Surrogate-model predictions

Calculations on Fm-3m Yb(111) on P63mc ZnO(0001)A with ML-r2SCAN+rVV10 (remark: this method failed a lab check: work of separation) yield a W_sep of 3.31 J/m2.